ML-DFT (r2SCAN) predicts that CrLaSe3 [Pnma, No. 62] (at 300 K) has a lattice thermal conductivity of 3.2 W/(m K).
ML-DFT (r2SCAN) gives La2O3 [C2/m, No. 12] (at 300 K) a lattice thermal conductivity of 2.5 W/(m K).
ML-DFT (r2SCAN) predicts that Mg3MnZn2S6 [P42nm] (at 300 K) has a lattice thermal conductivity of 12 W/(m K).
ML-DFT (r2SCAN) predicts that Hf3Na2O7 [P21/m, No. 11] (at 300 K) has a lattice thermal conductivity of 2.3 W/(m K).
ML-DFT (r2SCAN) gives Ti4Ho2O11 [C2/c, No. 15] (at 300 K) a lattice thermal conductivity of 2.8 W/(m K).
ML-r2SCAN+rVV10 predicts that Sn2HgMgN4 [I-4, No. 82] (at 300 K) has a lattice thermal conductivity of 8 W/(m K).
ML-DFT (r2SCAN) gives ErAgMo2O8 [C2/m] (at 300 K) a lattice thermal conductivity of 1.3 W/(m K).
ML-r2SCAN+rVV10 gives Ca2ZnMgSe4 [I-4, No. 82] (at 300 K) a lattice thermal conductivity of 2.3 W/(m K).
ML-DFT (r2SCAN) predicts that Al2TbB2IO7 [P-1, No. 2] (at 300 K) has a lattice thermal conductivity of 4 W/(m K).
ML-r2SCAN+rVV10 gives Ba2SiS4 [Ama2] (at 300 K) a lattice thermal conductivity of 0.9 W/(m K).
ML-DFT (r2SCAN) predicts that Cs2Hf6O13 [C2/m] (at 300 K) has a lattice thermal conductivity of 4 W/(m K).
ML-r2SCAN+rVV10 gives Ca2InAlS5 [Cmc21] (at 300 K) a lattice thermal conductivity of 1.3 W/(m K).
ML-DFT (r2SCAN) gives Y2SiO5 [P21/c] (at 300 K) a lattice thermal conductivity of 2.9 W/(m K).
ML-DFT (r2SCAN) predicts that ZnCu2GeSe4 [I-42m, No. 121] (at 300 K) has a lattice thermal conductivity of 7 W/(m K).
ML-DFT (r2SCAN) predicts that AgLaMgO3 [P21/m, No. 11] (at 300 K) has a lattice thermal conductivity of 4 W/(m K).
ML-DFT (r2SCAN) gives Na4Be3P3O12Br [P-43n, No. 218] (at 300 K) a lattice thermal conductivity of 3.3 W/(m K).